## Ba2HfS4 (P21/m), Nb_Hf
ML-DD-RSH-CAM results
remark: further charges may be stable
transition level ε(+/0) measured from the VBM: 2.53 eV

## Ba2TlGe (P4/mmm), (1 0 1) facet
ML-r²SCAN results
work function Φ: 2.45 eV

## Im-3m Fe(110) on Pm-3m YMg(100), fit 3
ML-r²SCAN+rVV10 results
remark: this method failed a lab check
work of interfacial separation: 2.87 J m⁻²

## PdTa on amorphous ZrO2 with 7 O/nm² between them
ML-r²SCAN results
remark: a learned potential made the glass
unrelaxed interfacial separation energy per unit area: 3.21 J m⁻²

## BaTiO3/Ba0.5Sr0.5TiO3 interface, pseudomorphic on KTa0.25Nb0.75O3(001)
an ML model of a dielectric-dependent hybrid + SOC results
remark: this method failed a lab check
barrier height for holes going from the first layer to the second layer: -0.01 eV

## MoAuP (Pnma)
ML-r²SCAN results
ωp: 2.66 eV

## Ni2Si on F-terminated diamond(001)
ML-r²SCAN with HSE06 band edges results
remark: this method failed a lab check
ΦBn: 1.66 eV

## Zr3C2 (Fddd)
ML-r²SCAN results
estimated energy gap: 0.00 eV

## Ce2Co15Cu2 (R-3m), (10-11) facet
ML-r²SCAN results
surface energy γ: 1.94 J m⁻²

## BeS2 (Pa-3), (1 1 0) facet, from the bulk band edges
ML-HSE results
ionization potential (IP): 6.29 eV

## Hf3Ti3C2NO2 (Imm2), neutral C vacancy, C-rich
ML-r²SCAN results
ΔEf: 2.60 eV

## Ni5RuZn6 (Cmmm)
ML-r²SCAN results
enthalpy of formation: -0.19 eV/atom

## monolayer MoSSe (Se side down) on VS2
ML-r²SCAN+rVV10 results
unrelaxed separation energy per unit area: 0.35 J m⁻²

## Ba3(PSe4)(PO4) (P-1)
ML-r²SCAN results
high-frequency dielectric constant ε∞ (r2SCAN): 4.34

## La7Zr3Ti12Fe15Ir5 (P4/mmm)
ML-r²SCAN results
ωp: 2.35 eV

## cubic CaO(100)/InSe(0001) [P-6m2]
ML-r²SCAN+rVV10 results
remark: this method failed a lab check
work of interfacial separation: 0.33 J m⁻²

## Ge/InGaP (In fraction 0.3125) interface, pseudomorphic on GaAs0.25P0.75(110)
ML-HSE06 + SOC results
remark: this method failed a lab check
barrier height for electrons going from the first layer to the second layer: 0.33 eV

## TiGeSi (C2/c), (130) surface
ML-LDA results
surface energy γ: 1.87 J m⁻²

## MgNi2Rh3 (P6/mmm)
ML-r²SCAN results
shear modulus μ: 83 GPa

## Fm-3m Au(100) on Ia-3 Y2O3(110)
ML-r²SCAN+rVV10 with HSE06 band edges results
remark: this method failed a lab check
ΦBn: 3.02 eV

## melt-quenched amorphous 66.7TiO2-20Nb2O5-13.3Ta2O5 (mol%)
ML-r²SCAN+rVV10 results
remark: a learned potential made the glass
ρ: 4.96 g/cc

## melt-quenched amorphous Ge26Sb6Se47Te21
ML-r²SCAN with HSE06's shift results
remark: a learned potential made the glass; this method failed a lab check
estimated Eg (Tauc): 1.12 eV

## melt-quenched amorphous 94.2HfO2-5.8Ta2O5 (mol%)
ML-r²SCAN with HSE06's shift results
remark: a learned potential made the glass; this method failed a lab check
estimated Eg (Tauc): 5.11 eV

## orthorhombic SrSn(001)/trigonal SiO2(10-11), lattice match 2
ML-r²SCAN+rVV10 results
remark: this method failed a lab check
work of interfacial separation: 2.15 J m⁻²

## SiO2/HfO2 (amorphous, oxide dipole layer with In/Mo = 75/25)
ML-r²SCAN results
remark: a learned potential made the glass; this method failed a lab check; the HfO2 is largely crystalline
change in threshold voltage: -0.157 V

## β-Al0.5In0.5GaO3/β-Ga2O3 on β-Al0.25Ga1.75O3(010)
an ML model of a dielectric-dependent hybrid + SOC results
remark: this method failed a lab check
barrier height for electrons going from the first layer to the second layer: 0.14 eV

## melt-quenched amorphous Ta0.48Ga0.48Ti0.04O1.687N0.209
an ML model of a learned potential results
ρ: 5.83 g/cc

## MnZnGa (Cmcm)
ML-r²SCAN results
ωp: 4.02 eV

## Na5S6 (C2/m), S diffusing interstitially, path: the easiest
ML-r²SCAN+rVV10 on a learned potential's paths results
activation energy for migration: 0.68 eV

## Hf6CoCu (I4/mmm), Cu vacancy migration, path: the easiest
ML-r²SCAN on a learned potential's paths results
activation energy for migration: 1.24 eV

## Tl2Sr14Ge3Te9 (P1)
ML-r²SCAN+rVV10 results
shear modulus μ: 21.2 GPa

## Sr5Sb2OS (P4/mmm), absolute temperature 300 K
ML-r²SCAN results
lattice contribution to thermal conductivity in the isotopically pure limit: 1.80 W/m·K